Estimated by a model fitted to DFT

Fddd TiSi2(010) on R-3m Ge4As2Te7(0001) by ML-predicted r²SCAN+rVV10 (remark: this method failed a lab check: work of separation) → work of separation 0.96 J/m²
rhombohedral KLaTe2(0001) on top of tetragonal ZnF2(100) by ML-predicted r²SCAN+rVV10 → work of separation 0.27 J/m²
tetragonal Mo5Ge3(101) on top of monoclinic Pt3Si(110) by ML-predicted r²SCAN+rVV10 → work of separation 3.52 J/m²
cubic Ir(111) on top of rhombohedral B13C2(0001) by ML-predicted r²SCAN+rVV10 → work of separation 5.6 J/m²